- CaGe2P2 (P4_2mc): ML-DFT-r2SCAN electron polaron mass 0.43 m_e